{"compound": "As1 Cs1 S2", "space_group": "P2_1/c", "system": "(001) facet, from the bulk band edges", "method": "ML-HSE06", "ionization potential (IP) [eV]": 4.94}
{"compound": "CoAl(110)/ScAlN2(110) [wurtzite (10-10)] stack", "method": "ML-r2SCAN+rVV10 with HSE06 band edges", "remark": "this method failed a lab check", "electron barrier height [eV]": 2.01}
{"compound": "Hf1 Mg1 Ni2", "space_group": "Fm-3m", "method": "ML-LDA", "compression modulus [GPa]": 151}
{"compound": "ZnSe/In0.125Ga0.875As0.75P0.25 interface on a (110) GaAs substrate", "method": "ML-HSE06 + spin-orbit coupling", "remark": "this method failed a lab check", "barrier height for holes going from ZnSe to In0.125Ga0.875As0.75P0.25 [eV]": -0.88}
{"compound": "beryllium iodide", "space_group": "Pa-3", "system": "(110) facet", "method": "ML-r2SCAN", "ionization potential (IP) [eV]": 6.52}
{"compound": "amorphous Zr0.6Si0.4O2 on InGaAs2", "method": "ML-r2SCAN with hybrid band edges", "remark": "a learned potential made the glass; this method failed a lab check", "conduction band offset (CBO, Zr0.6Si0.4O2 minus InGaAs2) [eV]": 3.05}
{"compound": "Ga1 Ge3 La5", "space_group": "P6_3/mcm", "system": "neutral La vacancy defect, La-rich", "method": "ML-r2SCAN", "defect formation enthalpy ΔH_f [eV]": 1.89}
{"compound": "Bi20 Se3", "space_group": "P-3m1", "method": "ML-r2SCAN", "bulk resistivity at room temperature [micro-ohm cm]": 101}
{"compound": "Y6CuIn5", "space_group": "Cmmm", "method": "ML-r2SCAN", "modulus of rigidity [GPa]": 28.1}
{"compound": "Co1 O8 Ta2 Ti1", "space_group": "Immm", "method": "ML-r2SCAN+U", "electron effective mass [m0]": 1.92}
{"compound": "K4 Mo1 Nb6 O36 Si8", "space_group": "Pm", "method": "ML-r2SCAN", "remark": "without LO-TO splitting", "maximum zone-center phonon frequency (no LO-TO splitting) [cm⁻¹]": 1169}
{"compound": "AcCe35Si21Ge2", "space_group": "P63/mcm", "method": "ML-r2SCAN", "modulus of rigidity [GPa]": 35.9}